Q: What does ML-r²SCAN+rVV10 with HSE06 band edges give for the D0a Cu3Al(001)/tetragonal AuI(001) contact (remark: this method failed a lab check)?
A: The n-type Schottky barrier is 1.43 eV.

Task: estimate the ML-r²SCAN+rVV10 with HSE06 band edges result for the B2 TmTl(100)/tetragonal AlGaAs2(001) [zincblende (100)] contact (remark: this method failed a lab check; 4f levels left out).
Answer: n-type Schottky barrier 0.79 eV

Task: estimate the ML-r²SCAN+rVV10 with HSE06 band edges result for the cubic CoSi2(110)/cubic BaTiO3(100) contact (remark: this method failed a lab check).
Answer: n-type Schottky barrier 0.25 eV

Q: What does ML-r²SCAN+rVV10 with HSE06 band edges give for the rutile-type IrO2(100)/trigonal TiS2(0001) contact (remark: this method failed a lab check)?
A: The n-type Schottky barrier is 0.31 eV.

Task: estimate the ML-r²SCAN+rVV10 with HSE06 band edges result for the cubic Laves phase PrMg2(110)/pyrochlore Lu2Sn2O7(110) contact (remark: this method failed a lab check; 4f levels left out).
Answer: n-type Schottky barrier 0.58 eV

Q: What does ML-r²SCAN+rVV10 with HSE06 band edges give for the hexagonal Zr(10-10)/hexagonal CaAgP(10-10) contact (remark: this method failed a lab check)?
A: The n-type Schottky barrier is -0.06 eV.

Task: estimate the ML-r²SCAN+rVV10 with HSE06 band edges result for the face-centered cubic Al(111)/orthorhombic RuAs2(010) contact (remark: this method failed a lab check).
Answer: n-type Schottky barrier -0.01 eV

Task: estimate the ML-r²SCAN+rVV10 with HSE06 band edges result for Fm-3m LuS(100) on P-4m2 Ga2AsP(001) [zincblende (100)], fit 2 (remark: this method failed a lab check).
Answer: n-type Schottky barrier 0.91 eV

Q: What does ML-r²SCAN+rVV10 with HSE06 band edges give for the Co2Si-type Ni2Ge(001)/trirutile ZnSb2O6(100) contact (remark: this method failed a lab check)?
A: The n-type Schottky barrier is -0.22 eV.

Q: What does ML-r²SCAN+rVV10 with HSE06 band edges give for Pnma TiSi(001) on Fm-3m CdF2(111) (remark: this method failed a lab check)?
A: The n-type Schottky barrier is 0.19 eV.

Q: What does ML-r²SCAN+rVV10 with HSE06 band edges give for P4/mmm NbIr(101) on P63mc AlN(0001)B, fit 2 (remark: this method failed a lab check)?
A: The n-type Schottky barrier is 2.17 eV.

Q: What does ML-r²SCAN+rVV10 with HSE06 band edges give for R-3m Sb(0001) on P212121 ZnO2H2(001), fit 2 (remark: this method failed a lab check)?
A: The n-type Schottky barrier is 1.61 eV.

Task: estimate the ML-r²SCAN+rVV10 with HSE06 band edges result for the cubic LaNi2(110)/tetragonal AgInSe2(110) contact (remark: this method failed a lab check).
Answer: n-type Schottky barrier -0.26 eV

Task: estimate the ML-r²SCAN+rVV10 with HSE06 band edges result for the cubic TmAu(100)/orthorhombic V2MoO8(010) contact (remark: this method failed a lab check; 4f levels left out).
Answer: n-type Schottky barrier -0.28 eV

Q: What does ML-r²SCAN+rVV10 with HSE06 band edges give for the C11b TaNi2(001)/cubic CaO(100) contact (remark: this method failed a lab check)?
A: The n-type Schottky barrier is 1.84 eV.

Q: What does ML-r²SCAN+rVV10 with HSE06 band edges give for the NaCl-type TbAs(100)/cubic Y2Ti2O7(100) contact (remark: this method failed a lab check; 4f levels left out)?
A: The n-type Schottky barrier is 0.80 eV.